Estimated by a model fitted to DFT

{"formula": "I-42d CuInSe2(110) on Fm-3m NaBr(110)", "xc": "ML-estimated r2SCAN+rVV10", "W_sep [J/m2]": 0.56}